Surrogate-model predictions

ML-predicted r2SCAN+rVV10 gives K2PdCl4(001) [P4/mmm]/PbSe(100) [Fm-3m] a work of separation per unit area of 0.21 J/m^2.
ML-predicted r2SCAN+rVV10 gives F-43m LiZnP(110) on Cc Ga2Se3(010) a work of separation per unit area of 1.15 J/m^2.
ML-predicted r2SCAN+rVV10 predicts that ZrW2(100) [Fd-3m]/NaH(100) [Fm-3m] (remark: this method failed a lab check: work of separation) has a work of separation per unit area of 1.38 J/m^2.
ML-predicted r2SCAN+rVV10 gives an Al(001)/Ta2O5(110) stack (remark: this method failed a lab check: a work of adhesion's change between two substrates) an interface separation energy of 1.09 J/m^2.
ML-predicted r2SCAN+rVV10 gives YbHg(110) [Pm-3m]/HfB2(10-11) [P6/mmm] a work of separation per unit area of 2.41 J/m^2.
ML-predicted r2SCAN+rVV10 gives a Rh(111)/N-terminated MoN(11−20) stack (remark: this method has passed no lab check, and failed one on pairs that react) an interface separation energy of 2.83 J/m^2.
ML-predicted r2SCAN+rVV10 gives AgMg(110) on OsB2(110) (ruthenium diboride structure) (remark: this method has passed no lab check, and failed one on pairs that react) an interface separation energy of 2.72 J/m^2.
ML-predicted r2SCAN+rVV10 predicts that I4/mmm Dy2O2Te(103) on Pm-3m CsPbBr3(110) has a work of separation per unit area of 0.49 J/m^2.
ML-predicted r2SCAN+rVV10 gives ThGe(100) [Fm-3m]/LiF(100) [Fm-3m] (remark: this method failed a lab check: work of separation) a work of separation per unit area of 0.47 J/m^2.
ML-predicted r2SCAN+rVV10 predicts that I41/amd Mo2N(001) on P63/mmc Er(0001) has a work of separation per unit area of 3.55 J/m^2.
ML-predicted r2SCAN+rVV10 predicts that YIr2(100) [Fd-3m]/Cu(110) [Fm-3m] has a work of separation per unit area of 3.42 J/m^2.
ML-predicted r2SCAN+rVV10 gives ZrS(001) [P4/nmm]/Tc(10-11) [P63/mmc] a work of separation per unit area of 2.89 J/m^2.